Note: every value here is a machine-learned estimate of the named method's result; none was calculated or measured. Some random noise has been added.

ML-predicted r2SCAN predicts the interface segregation energy (lowest-energy interface site minus semiconductor bulk site) for substitutional Ga on the Si site at the interface of NiSi2 on Si(110) (remark: an idealized interface) to be -0.99 eV.
Evaluating the segregation energy (best interface site versus semiconductor bulk, negative values favour pile-up) for substitutional Zn in the interfacial region of CoSi (FeSi type)/Ge(001) (remark: an idealized interface) with ML-predicted r2SCAN gives about -1.2 eV.
Next is an extra Ni atom between lattice sites placed at the amorphous Ti0.6Zn0.4O1.6-on-SiGe(001) interface (remark: an idealized interface; a learned potential made the glass), where ML-predicted r2SCAN puts the best-site segregation energy at -0.3 eV.
For one Be atom in place of a host Si atom at the plane of contact between amorphous ScTaO4 and SiGe(001) (remark: an idealized interface; a learned potential made the glass), ML-predicted r2SCAN gives the bulk-to-interface transfer energy (dopant energy at the best interface site minus that in the semiconductor) as -1.08 eV.
Applied to the C_Si substitutional defect where TiNi meets SiGe(110) (remark: an idealized interface), ML-predicted r2SCAN gives the interface segregation energy (lowest-energy interface site minus semiconductor bulk site) as about -1.09 eV.
For a system consisting of an extra O atom between lattice sites at the interface between Pd and Si(111) (remark: an idealized interface), the ML-predicted r2SCAN best-site segregation energy (interface minus semiconductor interior) is -0.1 eV.
Method: ML-predicted r2SCAN; property: segregation energy (best interface site versus semiconductor bulk, negative values favour pile-up); structure: Ga on a host lattice site at the junction of La and Si(111) (remark: an idealized interface); value: -1.2 eV.
Modelling the N interstitial placed at the Tl-on-SiGe(001) interface (remark: an idealized interface) with ML-predicted r2SCAN, one finds that the minimum segregation energy (interface minus semiconductor interior, at the most favourable site) is -1.57 eV.
If ML-predicted r2SCAN is used for Sn substituting for Ge located at the Ge(110)/W boundary (remark: an idealized interface), the resulting interfacial segregation energy (energy at the preferred interface site, taking the semiconductor interior as zero) is -0.6 eV.
